Estimated by a model fitted to DFT

* α-quartz SiO2, H hopping between interstitial positions, 1- charge state: ML-estimated r2SCAN migration barrier 0.75 eV
* 4H-SiC [P63mc], Ge on Si's site next to H on C's site: ML-HSE06 (remark: shallow levels aren't counted) charge-state transition level (+/0) referenced to the VBM 0.8 eV
* monoclinic ZrO2 [P21/c], P on Zr's site next to Si on Zr's site: ML-predicted HSE06 association energy (neutral pair from neutral constituents, positive means attraction) 0.7 eV
* o-HfO2 [Pca2_1], Vac_O-Cd_Hf pair: surrogate HSE06 association energy (Cd_Hf′′ + Vac_O^× → (Cd_Hf–Vac_O)′′, positive means attraction) 0.99 eV